Machine-learning estimates, not calculations

| crystal | theory | work per unit area to separate the interface into two free surfaces [J m-2] |
|---|---|---|
| hexagonal InGaO<sub>3</sub>(0001) covered by rhombohedral CrGeTe<sub>3</sub>(0001) | estimated r2SCAN+rVV10 | 0.34 |
| tetragonal TiSb<sub>2</sub>(101) covered by B<sub>27</sub>-TiB(210) | estimated r2SCAN+rVV10 | 2.58 |